Predictions of a model fitted to DFT for materials that may not exist.

1. a-HfO$_{2}$ with a crystalline ScZrN$_{2}$ overlayer: ML-DFT (r2SCAN) (remark: a learned potential made the glass) work per unit area to separate the interface without relaxation 2.1 J m⁻²
2. a-Al$_{2}$O$_{3}$ with a crystalline Ti$_{3}$MoC$_{4}$ overlayer, with 7 interfacial O atoms per nm²: ML-DFT (r2SCAN) (remark: a learned potential made the glass) work per unit area to separate the interface without relaxation 1.9 J m⁻²
3. a-HfO$_{2}$ with a crystalline MoWC$_{2}$ overlayer: ML-DFT (r2SCAN) (remark: a learned potential made the glass) work per unit area to separate the interface without relaxation 1.5 J m⁻²
4. a-Al$_{2}$O$_{3}$ with an OsRh overlayer: ML-DFT (r2SCAN) (remark: a learned potential made the glass) work per unit area to separate the interface without relaxation 1.5 J m⁻²
5. crystalline Re on amorphous HfSiO4: ML-DFT (r2SCAN) (remark: a learned potential made the glass) work per unit area to separate the interface without relaxation 1.2 J m⁻²
6. TcPt on amorphous HfO2: ML-DFT (r2SCAN) (remark: a learned potential made the glass) work per unit area to separate the interface without relaxation 2.2 J m⁻²
7. a-ZrO$_{2}$ with a Tl$_{3}$Zr overlayer: ML-DFT (r2SCAN) (remark: a learned potential made the glass) work per unit area to separate the interface without relaxation 1.2 J m⁻²
8. a-Al$_{2}$O$_{3}$ with a ZnPb overlayer: ML-DFT (r2SCAN) (remark: a learned potential made the glass) work per unit area to separate the interface without relaxation 0.3 J m⁻²